A fitted model's guesses for known or invented materials (not calculations)

According to ML-r2SCAN+rVV10, the Tm3Te4(100) surface (I4/mmm, no. 139) has a vacuum work function of 3.51 eV.

At the ML-HSE06 level, Ba3ZnSeO4 (I4_1/amd, no. 141) (remark: without LO-TO splitting) shows a highest-frequency Γ mode without LO–TO splitting of 638 cm^-1.

At the ML-r2SCAN+rVV10 level, a neutral Se vacancy in Rb2CeThSe4 (P2/m) (Se-rich) shows a defect formation enthalpy ΔHf of 5.03 eV.

At the ML-r2SCAN+rVV10 level, KSmMgSe3 (R-3, no. 148) shows an electron band mass of 0.80 m_0.

According to an ML model of a dielectric-dependent hybrid+SOC, a β-AlGaO3/β-AlInxGa1−xO3 (x = 0.5) heterostructure, coherently strained to (001)-oriented β-AlIn0.25Ga0.75O3 (remark: this method failed a lab check) has a valence-band edge of β-AlGaO3 above that of β-AlIn0.5Ga0.5O3 of -0.20 eV.

At the ML-r2SCAN level, Mg3Ge8Al (R3m, no. 160) shows a predicted band gap of 0.00 eV.

At the ML-r2SCAN+rVV10 level, Mg7Ga3Sb3S7 (Pmm2, no. 25) shows an isotopically pure average lattice thermal conductivity at room temperature (r2SCAN, BTE) of 8.0 W/(m K).

At the ML-r2SCAN+rVV10 with HSE06 band edges level, the AuAl2(111)/1L MoSSe (Se side down) junction (remark: this method failed a lab check) shows a ΦBn of 0.73 eV.

At the ML-r2SCAN with HSE06's shift level, amorphous tin sodium oxide (Sn0.75Na0.25O1.625) (remark: a learned potential made the glass; this method failed a lab check) shows a predicted optical gap E_opt from Tauc extrapolation of 2.45 eV.

According to ML-r2SCAN+rVV10 with HSE06 band edges, the CuZn(110)/1L WS2 junction (remark: this method failed a lab check) has a ΦBn of 0.56 eV.

According to ML-r2SCAN, ordered GeTe0.4S1.6 (P-4, no. 81) has a clamped-ion permittivity ε∞ computed with the r2SCAN functional of 5.77.

At the ML-r2SCAN level, MgAlAuF9 (P21) shows a shear elastic modulus of 31.1 GPa.

According to ML-r2SCAN, the Cu(Mn) alloy at 800 K has a ΔG_seg (bulk → GB) of -0.23 eV.

According to ML-r2SCAN+rVV10 with HSE06 band edges, Co(0001) bonded to Mg-terminated KMgF3(001) has a ΦBn of 4.77 eV.

At the ML-r2SCAN+rVV10 level, a-Si-W-O (cation ratio Si:W = 78:22) (remark: a learned potential made the glass) shows a mass density of 3.17 g/cm³.

According to an ML model of a dielectric-dependent hybrid+SOC, a SrHfO3/LaGaxSc1−xO3 (x = 0.5) heterostructure, coherently strained to (001)-oriented AgNbO3 (remark: this method failed a lab check) has a valence-band edge of SrHfO3 above that of LaGa0.5Sc0.5O3 of -0.43 eV.